Task: estimate the ML-r²SCAN+rVV10 result for trigonal MgZn3Cd12Hg4S20 (space group P3m1, trigonal) (T = 300 K).
Answer: isotopically pure lattice thermal conductivity 1.69 W/(m K)

Task: estimate the ML-r²SCAN+rVV10 result for monoclinic Ga11SiAgSnTe6P10 (space group C2/c, monoclinic) (T = 300 K).
Answer: isotopically pure lattice thermal conductivity 3.01 W/(m K)

Q: What does ML-r²SCAN+rVV10 give for orthorhombic TlOCN (space group Ima2, orthorhombic) (T = 300 K)?
A: The isotopically pure lattice thermal conductivity is 0.86 W/(m K).

Task: estimate the ML-r2SCAN result for monoclinic Ba2Al4GaAgS10 (space group Pm, monoclinic) (T = 300 K).
Answer: isotopically pure lattice thermal conductivity 0.70 W/(m K)

Q: What does ML-r2SCAN give for CsCaBi (space group P4/nmm)?
A: The mean lattice thermal conductivity with one isotope of each element at 300 K by the Boltzmann equation in r2SCAN is 1.24 W/(m K).

Task: estimate the ML-r²SCAN+rVV10 result for MgGaAlTeSe3 (space group P1) (at 300 K).
Answer: isotopically pure lattice thermal conductivity 6.7 W/(m K)

Task: estimate the ML-r2SCAN result for orthorhombic Lu2Ga3O6N (space group Imm2, orthorhombic).
Answer: mean lattice thermal conductivity with one isotope of each element at 300 K by the Boltzmann equation in r2SCAN 12.4 W/(m K)

Q: What does ML-r²SCAN+rVV10 give for orthorhombic BaMg2As2 (space group Fddd, orthorhombic) (T = 300 K)?
A: The isotopically pure lattice thermal conductivity is 2.72 W/(m K).